Learned estimates of DFT results for real and hypothetical materials

At the ML-r2SCAN level, BiPd<sub>4</sub>Sn in F-43m, No. 216 shows a reflectance (450 nm) of 59.3 %.
At the ML-r2SCAN level, Rh<sub>5</sub>AgGa<sub>4</sub>YSr<sub>2</sub> in P-31m, No. 162 shows a reflectance (450 nm) of 52.7 %.
According to ML-r2SCAN, TaRh5Tl4 in P4/mmm has a reflectance (450 nm) of 48.5 %.
At the ML-r2SCAN level, RhCa<sub>4</sub>N in C2/c, No. 15 shows a reflectance (450 nm) of 34.2 %.
According to ML-r2SCAN, ordered Zr<sub>0.5</sub>Ti<sub>2.5</sub>Ru<sub>2</sub> in P4/mmm, No. 123 has a reflectance (450 nm) of 58.1 %.
At the ML-r2SCAN level, AuMgBa<sub>2</sub> in P4/mmm, No. 123 shows a reflectance (450 nm) of 46.7 %.
According to ML-r2SCAN, Ag<sub>9</sub>Hf in C2/m, No. 12 has a reflectance (450 nm) of 62.5 %.
At the ML-r²SCAN+rVV10 level, PdNiTe<sub>6</sub> in R-3, No. 148 shows a reflectance (450 nm) of 70.5 %.